Estimated by a model fitted to DFT

| crystal | method | remark | work of separation W_sep [J m-2] |
|---|---|---|---|
| WSi2(101) deposited on Pa(110) | ML-r²SCAN+rVV10 | - | 3.73 |
| Sr2TiO4(001) deposited on PaOBr3(10-1) | ML-r²SCAN+rVV10 | - | 0.27 |
| Mg(10-11) deposited on ThNi2(10-10) | ML-r²SCAN+rVV10 | - | 2.87 |
| LaPb3(111) deposited on K2PtCl6(111) | ML-r²SCAN+rVV10 | this method failed a lab check: work of separation | 0.78 |
| I4/mcm Cr5B3(001) on P4/nmm BiOF(001) | ML-r²SCAN+rVV10 | this method failed a lab check: work of separation | 1.59 |
| F-43m Li2AgSb(110) on P42/mnm NiF2(110) | ML-r²SCAN+rVV10 | - | 1.21 |
| ScNbO4(110) deposited on cubic CuI(110) | ML-r²SCAN+rVV10 | - | 0.38 |
| Al(001)–Ti-terminated Ti5Si3(0001) interface | ML-r²SCAN+rVV10 | this method has passed no lab check, and failed one on pairs that react | 3.05 |
| MoP(0001) deposited on InF3(01-12) | ML-r²SCAN+rVV10 | this method failed a lab check: work of separation | 2.23 |
| Rb2S(111) deposited on rhombohedral MoS2(0001) | ML-r²SCAN+rVV10 | - | 0.26 |
| V3Sb(110) deposited on trigonal SiO2(01-11) | ML-r²SCAN+rVV10 | this method failed a lab check: work of separation | 2.87 |
| BaSiO3(001) deposited on MgH2(101) | ML-r²SCAN+rVV10 | - | 0.9 |
| tetragonal PbTiO3(100) deposited on orthorhombic CsPbBr3(010) | ML-r²SCAN+rVV10 | - | 0.99 |
| Mo(111) deposited on ScPd3(111) | ML-r²SCAN+rVV10 | - | 3.5 |
| RbTbSe2(10-11) deposited on SrZn2P2(10-11) | ML-r²SCAN+rVV10 | - | 0.54 |
| I4/mmm WSi2(101) on Pnma YF3(010) | ML-r²SCAN+rVV10 | this method failed a lab check: work of separation | 0.29 |
| Cu3Ge(001) deposited on GaGeTe(0001) | ML-r²SCAN+rVV10 | this method failed a lab check: work of separation | 0.54 |
| Cmcm FeAl6(001) on P63/mmc La(0001) | ML-r²SCAN+rVV10 | - | 2.58 |
| P6222 NbSi2(10-11) on I4/mmm La2O2Te(101) | ML-r²SCAN+rVV10 | this method failed a lab check: work of separation | 0.87 |
| WC(10-10) deposited on PtGe(001) | ML-r²SCAN+rVV10 | - | 2.71 |
| Sn(101) deposited on PtO2(010) | ML-r²SCAN+rVV10 | this method failed a lab check: work of separation | 2.89 |
| Pt6Si5(001) deposited on Ti2N(110) | ML-r²SCAN+rVV10 | - | 4.63 |
| BaMoO3(100) deposited on CuPN2(101) | ML-r²SCAN+rVV10 | this method failed a lab check: work of separation | 1.99 |
| P42/mnm RuO2(100) on P6/mmm YB2(11-20) | ML-r²SCAN+rVV10 | - | 5.2 |
| Pb(001)–SrMoO3(110) interface | ML-r²SCAN+rVV10 | this method has passed no lab check, and failed one on pairs that react | 0.67 |
| Pm-3m HoRh(100) on R-3m BaGeF6(10-10) | ML-r²SCAN+rVV10 | this method failed a lab check: work of separation | 1.48 |
| PtCoO2(11-20) deposited on SiO2(101) [I-42d] | ML-r²SCAN+rVV10 | this method failed a lab check: work of separation | 2.1 |
| Mo(100) deposited on TeO3(01-12) | ML-r²SCAN+rVV10 | this method failed a lab check: work of separation | 6.14 |
| Cmcm Nb2B3(010) on Fm-3m PtSn2(111) | ML-r²SCAN+rVV10 | - | 2.48 |
| KH(100) deposited on Si(111) | ML-r²SCAN+rVV10 | - | 0.55 |
| ScRh3(110) deposited on rhombohedral Ga2O3(01-12) | ML-r²SCAN+rVV10 | this method failed a lab check: work of separation | 2.42 |
| Nb(111) deposited on BaSnF6(11-20) | ML-r²SCAN+rVV10 | this method failed a lab check: work of separation | 2.49 |